Estimates from a network trained on simulations (not first-principles results)

ML-DFT-HSE06 run on monoclinic CaInCl5 (P21/c) finished: electronic part of the relative permittivity (εel) = 2.82
ML-DFT-r2SCAN run on orthorhombic CuCa2(SiO3)2F2 (Cmcm) finished: electronic part of the relative permittivity (εel) = 2.81